Hg₀.₂₅Cd₀.₆₈₇₅Mg₀.₀₆₂₅Te/InSb heterojunction (substrate: CdTe(001)) by ML-HSE06 with spin–orbit coupling (remark: this method failed a lab check) => valence band offset E_v(first layer) − E_v(second layer) -0.54 eV
CdSe/InAs0.5P0.5 on Zn0.125Cd0.875Se(001) by ML-HSE06 with spin–orbit coupling (remark: this method failed a lab check) => valence band offset E_v(first layer) − E_v(second layer) -0.58 eV
In0.6875Al0.3125As/InAs0.25P0.75 on In0.75Al0.25As(001) by ML-HSE06 with spin–orbit coupling (remark: this method failed a lab check) => valence band offset E_v(first layer) − E_v(second layer) 0.13 eV
Si0.28125Ge0.71875/Si0.71875Ge0.28125 on Si0.75Ge0.25(001) by ML-HSE06 with spin–orbit coupling (remark: this method failed a lab check) => valence band offset E_v(first layer) − E_v(second layer) 0.46 eV